Machine-learning estimates for possibly hypothetical materials (not first-principles results):

Q: What does ML-r2SCAN with hybrid band edges, after melting in r2SCAN give for amorphous PtxSi1−xO2 (x = 0.6) on a Ge substrate (remark: this method failed a lab check)?
A: The conduction band offset (CBO, the insulator relative to the semiconductor) is 1.92 eV.

Q: What does ML-r2SCAN with hybrid band edges give for amorphous AlNdO3 on an InGaAs2 substrate (remark: a learned potential made the glass; this method failed a lab check; 4f levels left out)?
A: The conduction band offset (CBO, the insulator relative to the semiconductor) is 2.92 eV.

Task: estimate the ML-r2SCAN with hybrid band edges result for amorphous La0.5Sm0.5O1.09N0.27 on a GaN substrate (remark: a learned potential made the glass; this method failed a lab check; 4f levels left out).
Answer: conduction band offset (CBO, the insulator relative to the semiconductor) 0.86 eV

Q: What does ML-r2SCAN with hybrid band edges give for amorphous SrZrO3 on a Ge7Sn substrate (remark: a learned potential made the glass; this method failed a lab check)?
A: The conduction band offset (CBO, the insulator relative to the semiconductor) is 2.91 eV.

Task: estimate the ML-r2SCAN with hybrid band edges result for amorphous ScZrO4 on a GaSb substrate (remark: a learned potential made the glass; this method failed a lab check).
Answer: conduction band offset (CBO, the insulator relative to the semiconductor) 1.95 eV

Q: What does ML-r2SCAN with hybrid band edges give for amorphous Al0.8Ge0.2O0.97N0.42 on a WS2 monolayer substrate (remark: a learned potential made the glass; this method failed a lab check)?
A: The conduction band offset (CBO, the insulator relative to the semiconductor) is 1.13 eV.

Task: estimate the ML-r2SCAN with hybrid band edges result for amorphous B2Ba2O5 on GaN (remark: a learned potential made the glass; this method failed a lab check).
Answer: conduction band offset (CBO, the insulator relative to the semiconductor) 2.01 eV

Task: estimate the ML-r2SCAN with hybrid band edges result for amorphous Hf0.8Al0.2Te1.9 on an InAlAs2 substrate (remark: a learned potential made the glass; this method failed a lab check).
Answer: conduction band offset (CBO, the insulator relative to the semiconductor) 1.15 eV

Task: estimate the ML-r2SCAN with hybrid band edges result for amorphous SiZrO4 on an InGaAs2 substrate (remark: a learned potential made the glass; this method failed a lab check).
Answer: conduction band offset (CBO, the insulator relative to the semiconductor) 3.30 eV

Q: What does ML-r2SCAN with hybrid band edges give for amorphous Tb0.7La0.3O1.5 on GaN (remark: a learned potential made the glass; this method failed a lab check; 4f levels left out)?
A: The conduction band offset (CBO, the insulator relative to the semiconductor) is 1.44 eV.

Task: estimate the ML-r2SCAN with hybrid band edges result for amorphous ZrO2 on In2AsP (remark: a learned potential made the glass; this method failed a lab check).
Answer: conduction band offset (CBO, the insulator relative to the semiconductor) 2.44 eV

Task: estimate the ML-r2SCAN with hybrid band edges result for amorphous Si0.6Sm0.4O1.8 on GaN (remark: a learned potential made the glass; this method failed a lab check; 4f levels left out).
Answer: conduction band offset (CBO, the insulator relative to the semiconductor) 2.98 eV

Task: estimate the ML-r2SCAN with hybrid band edges result for amorphous Tm0.6Ga0.4O1.5 on a Si substrate (remark: a learned potential made the glass; this method failed a lab check; 4f levels left out).
Answer: conduction band offset (CBO, the insulator relative to the semiconductor) 0.94 eV

Task: estimate the ML-r2SCAN with hybrid band edges result for amorphous SiO1.45N0.36 on an InAlAs2 substrate (remark: a learned potential made the glass; this method failed a lab check).
Answer: conduction band offset (CBO, the insulator relative to the semiconductor) 3.11 eV

Q: What does ML-r2SCAN with hybrid band edges give for amorphous La0.9Ta0.1O1.6 on a GaN substrate (remark: a learned potential made the glass; this method failed a lab check)?
A: The conduction band offset (CBO, the insulator relative to the semiconductor) is 1.82 eV.

Task: estimate the ML-r2SCAN with hybrid band edges result for amorphous Ta0.6Ba0.4O1.9 on a GaN substrate (remark: a learned potential made the glass; this method failed a lab check).
Answer: conduction band offset (CBO, the insulator relative to the semiconductor) 1.88 eV

Task: estimate the ML-r2SCAN with hybrid band edges result for amorphous Si0.8Sc0.2O1.9 on an In2AsP substrate (remark: a learned potential made the glass; this method failed a lab check).
Answer: conduction band offset (CBO, the insulator relative to the semiconductor) 4.54 eV

Q: What does ML-r2SCAN with hybrid band edges give for amorphous BaSiO3 on a SiGe substrate (remark: a learned potential made the glass; this method failed a lab check)?
A: The conduction band offset (CBO, the insulator relative to the semiconductor) is 2.44 eV.

Q: What does ML-r2SCAN with hybrid band edges give for amorphous Dy0.6Ga0.4O1.5 on a WSe2 monolayer substrate (remark: a learned potential made the glass; this method failed a lab check; 4f levels left out)?
A: The conduction band offset (CBO, the insulator relative to the semiconductor) is 1.66 eV.

Task: estimate the ML-r2SCAN with hybrid band edges result for amorphous GexZr1−xO2 (x = 0.6) on a Si substrate (remark: a learned potential made the glass; this method failed a lab check).
Answer: conduction band offset (CBO, the insulator relative to the semiconductor) 1.04 eV

Task: estimate the ML-r2SCAN with hybrid band edges result for amorphous Er0.5Ta0.5O1.22N0.52 on InGaAs2 (remark: a learned potential made the glass; this method failed a lab check; 4f levels left out).
Answer: conduction band offset (CBO, the insulator relative to the semiconductor) 1.94 eV

Q: What does ML-r2SCAN with hybrid band edges give for amorphous Be0.7La0.3O1.15 on a Si substrate (remark: a learned potential made the glass; this method failed a lab check)?
A: The conduction band offset (CBO, the insulator relative to the semiconductor) is 2.26 eV.

Task: estimate the ML-r2SCAN with hybrid band edges result for amorphous Sc0.8Ho0.2O1.09N0.27 on a GaN substrate (remark: a learned potential made the glass; this method failed a lab check; 4f levels left out).
Answer: conduction band offset (CBO, the insulator relative to the semiconductor) 1.26 eV

Task: estimate the ML-r2SCAN with hybrid band edges result for amorphous Pr0.9Zn0.1O1.45 on 4H-SiC (remark: a learned potential made the glass; this method failed a lab check; 4f levels left out).
Answer: conduction band offset (CBO, the insulator relative to the semiconductor) -0.26 eV